We used a machine-learned model to estimate what the named method would give for every value below; these are not calculations or measurements. Some random noise has been added.

For phosphorus at a site normally held by Si at the buried interface of Co-covered SiGe (110) (remark: an idealized interface), the segregation energy (energy change on moving the dopant from inside the semiconductor to its most stable interface site) at the estimated r2SCAN level of theory is -0.87 eV.
Checked the estimated r2SCAN segregation energy (minimum dopant energy over interface sites minus its energy within the semiconductor) for interstitial chromium at the junction of Nb3Au2 (relaxed from COD 1510447) and SiGe (110) (remark: an idealized interface) and got -3.22 eV.
If estimated r2SCAN is used for carbon on a host lattice site at the buried interface of Y3Si5 (AlB2 type with ordered vacancies)-covered Ge (110) (remark: an idealized interface), the resulting best-site segregation energy (interface minus semiconductor interior) is -1.48 eV.
Entry for an extra scandium atom between lattice sites at the Si (111) face beneath a layer of V3Ge (remark: an idealized interface): estimated r2SCAN segregation energy per dopant atom = about -2.8 eV.
If you need the segregation energy (final minus initial energy as the dopant leaves the semiconductor interior for the best interface site) for substitutional tin on the Si site where Ta0.7La0.3O2.2 meets Si (001) (remark: an idealized interface; a learned potential made the glass), estimated r2SCAN gives about 0.1 eV.
Going by estimated r2SCAN, the interfacial dopant segregation energy for one tantalum atom in an interstitial position in the interfacial region of HfIr3/Si (001) (remark: an idealized interface) should be -3.3 eV.
For a single nitrogen atom replacing Ge at the interface that Ge (001) forms with Yb3Ge5 (AlB2 type with ordered vacancies) (remark: an idealized interface), the estimated r2SCAN dopant segregation energy is -2.1 eV.
This section concerns substitutional magnesium on the Si site at the interface of Si (111) with an overlayer of HfGe (FeB type) (remark: an idealized interface), whose segregation energy (best interface site versus semiconductor bulk, negative values favour pile-up) in estimated r2SCAN is about -3.1 eV.
For an interstitial aluminum atom at an interface site in the Ta5Si3 (relaxed from COD 1528331)/Si (111) stack (remark: an idealized interface), the estimated r2SCAN interfacial segregation energy is -2.1 eV.
Turning to an extra fluorine atom between lattice sites at an interface site in the Sc0.9Si0.1O1.55/Ge (001) stack (remark: an idealized interface; a learned potential made the glass), the estimated r2SCAN segregation energy (energy change on moving the dopant from inside the semiconductor to its most stable interface site) amounts to -1.23 eV.
Within estimated r2SCAN, the dopant segregation energy (positive if the dopant prefers the semiconductor interior to every interface site) for a single lithium interstitial at the Ru/Si (110) interface (remark: an idealized interface) comes to -0.3 eV.
For zinc substituting for Si sitting between the Zr5Si3 film and the Si (111) surface (remark: an idealized interface), the estimated r2SCAN segregation energy (minimum dopant energy over interface sites minus its energy within the semiconductor) is about -1.7 eV.
Using estimated r2SCAN, we find that the segregation energy (energy change on moving the dopant from inside the semiconductor to its most stable interface site) for the Sc_i defect placed at the Re (hcp)-on-Si (111) interface (remark: an idealized interface) is about -1.2 eV.
In the case of the Ti_i defect at the interface that Si (111) forms with Ta2Co (remark: an idealized interface), the segregation energy from estimated r2SCAN is -2.1 eV.
With the estimated r2SCAN functional, the dopant segregation energy (best interface site relative to the semiconductor interior, negative if the interface is preferred) for palladium at an interstitial site where V3Ge meets Si (110) (remark: an idealized interface) works out to -1.9 eV.
